A fitted model's guesses for real and hypothetical materials.

orthorhombic Nb₁₄IrPd (Cmmm, no. 65) | ML-r2SCAN meta-GGA | ΘD 316 K
SnSbV2O6 (P1) | ML-r2SCAN+U | ΘD 408 K